GaN–amorphous P$_{0.5}$Hf$_{0.5}$O$_{1.37}$N$_{0.59}$ interface / ML-r²SCAN with hybrid band edges (remark: a learned potential made the glass; this method failed a lab check) / electron barrier height 2.58 eV
ZrGe/ZnS(001) interface / ML-r²SCAN with HSE06 band edges (remark: this method failed a lab check) / n-type barrier height 0.98 eV
VNb$_4$Se$_4$ (space group C2/m) / ML-PBEsol / formation energy -0.73 eV/atom
C12H12N4O7 (space group P21) / ML-r²SCAN+rVV10 / estimated energy gap 2.16 eV
GaIn$_7$P$_8$ (space group F$\bar{4}$3m), B$_{\mathrm{i}}$ defect / an ML model of the study of a defect (r²SCAN+rVV10, against HSE06's band edges) (remark: further charges may be stable) / formation energy of the defect with the Fermi level at mid-gap, under growth conditions that favour it 4.03 eV
CuPd(110) deposited on TiO2-terminated BaTiO$_3$(001) / ML-r²SCAN+rVV10 with HSE06 band edges / n-type barrier height 0.25 eV
In0.75Al0.25As0.625P0.375/In0.25Al0.75As0.125Sb0.875 on InP(001) / ML-HSE06+SOC (remark: this method failed a lab check) / VBO (In$_{0.75}$Al$_{0.25}$As$_{0.625}$P$_{0.375}$ − In$_{0.25}$Al$_{0.75}$As$_{0.125}$Sb$_{0.875}$) -0.82 eV
NbAsSe (space group Immm) / ML-r²SCAN / electrical resistivity at 300 K 73 μΩ-cm
α-Co$_2$Si(101) on tetragonal NiSi$_3$P$_4$(102) / ML-r²SCAN+rVV10 with HSE06 band edges (remark: this method failed a lab check) / n-type barrier height 0.44 eV
Pb₂Zn(BO₃)₂ (space group No. 12) / ML-r²SCAN0 / formation energy -1.97 eV/atom
amorphous Al$_2$O$_3$ with a crystalline TiGaC$_2$ metal gate / ML-r²SCAN (remark: a learned potential made the glass) / rigid work of separation 2.39 J m⁻²
Co$_3$Tm$_2$Si (space group P6$_3$/mmc) / ML-r²SCAN / incompressibility 119 GPa
ScKRb$_2$Br$_6$ (space group F222) / ML-r²SCAN+rVV10 / electron band mass 8.6 m_e
BiIn$_2$Al$_2$Te$_3$ (space group P$\bar{4}$m2) / ML-r²SCAN+rVV10 / shear modulus G 13.5 GPa
Ba$_6$TeO$_5$ (space group P$\bar{1}$) / ML-r²SCAN+rVV10 / electron band mass 0.66 m_e
Sn–Ga–Al–O glass (20.5 at.% Sn, 10.8 at.% Ga, 4.7 at.% Al and 64.1 at.% O) / ML-r²SCAN+rVV10 (remark: a learned potential made the glass) / dens. 5.95 g cm⁻³
stack with a mixed oxide of lithium (75%) and tungsten (25%) between amorphous SiO$_2$ and amorphous HfO$_2$ / ML-r²SCAN (remark: a learned potential made the glass; this method failed a lab check; the HfO2 is largely crystalline) / ΔVt -0.804 V
Sc$_5$AsSe$_4$ (space group C2/m) / ML-r²SCAN+rVV10 / estimated energy gap 0.00 eV
Pnnm PtGe2(010) on P21/c Ca3WO6(010) / ML-r²SCAN+rVV10 (remark: this method failed a lab check) / work of interfacial separation 1.17 J m⁻²
FeBr$_2$ (2L) / ML-r²SCAN+rVV10 (remark: this method failed a lab check) / interlayer separation energy 0.214 J m⁻²
SrCaFeP$_2$O$_8$ (space group P$\bar{1}$) / ML-r²SCAN+U and HSE06 / optical dielectric constant 2.82
trigonal Li$_2$CeN$_2$(0001) deposited on rhombohedral InSe(0001) / ML-r²SCAN+rVV10 with HSE06 band edges / VBO (Li$_2$CeN$_2$ − InSe) 1.07 eV
Ga$_3$Sr$_3$SbSi$_2$O$_{14}$ (space group P321), Fe$_{\mathrm{Sb}}$ defect / ML-HSE06 (remark: further charges may be stable) / (+1/0) CTL above the VBM 0.42 eV
Sr–Hf–O glass (24.5 at.% Sr, 17 at.% Hf and 58.5 at.% O) / ML-r²SCAN+rVV10 (remark: a learned potential made the glass) / dens. 6.30 g cm⁻³